Surrogate-model predictions

wurtzite gallium nitride, Ag<sub>Ga</sub>-Cd<sub>Ga</sub> complex | ML-predicted HSE06 | complex binding energy for Fermi level at the conduction band minimum (energy cost of separating the pair): -0.92 eV
wurtzite ZnO (P63mc), C on O's site next to Li on Zn's site | ML-predicted HSE06 | complex binding energy for neutral pair from neutral constituents (energy cost of separating the pair): 1.58 eV
alpha-Al2O3 (R-3c), As on Al's site next to Si on Al's site | ML-estimated HSE06 | complex binding energy for As<sub>Al</sub><sup>2-</sup> + Si<sub>Al</sub><sup>-</sup> → (As<sub>Al</sub>–Si<sub>Al</sub>)<sup>3-</sup> (energy cost of separating the pair): 1.04 eV
zinc-blende GeSi, As<sub>Ge</sub>-In<sub>Ge</sub> complex, an ordered alloy | ML-estimated HSE06 | complex binding energy for Fermi level at the valence band maximum (energy cost of separating the pair): 0.36 eV
zinc-blende GaSb (F-43m), Hf on Ga's site next to Li on Ga's site | surrogate HSE06 | complex binding energy for Fermi level at the conduction band minimum (energy cost of separating the pair): 0.48 eV
wurtzite aluminum nitride (P6<sub>3</sub>mc), As<sub>N</sub>-Y<sub>Al</sub> complex | ML-predicted HSE06 | complex binding energy for As<sub>N</sub><sup>+</sup> + Y<sub>Al</sub><sup>0</sup> → (As<sub>N</sub>–Y<sub>Al</sub>)<sup>+</sup> (energy cost of separating the pair): 0.15 eV
4H-SiC (P63mc), Ge on C's site next to Si on C's site | ML-estimated HSE06 | complex binding energy for Fermi level at the conduction band minimum (energy cost of separating the pair): -0.14 eV
monoclinic HfO2 (P21/c), interstitial Hf next to interstitial Li | ML-predicted HSE06 | complex binding energy for Hf<sub>i</sub><sup>3+</sup> + Li<sub>i</sub><sup>+</sup> → (Hf<sub>i</sub>–Li<sub>i</sub>)<sup>4+</sup> (energy cost of separating the pair): -0.42 eV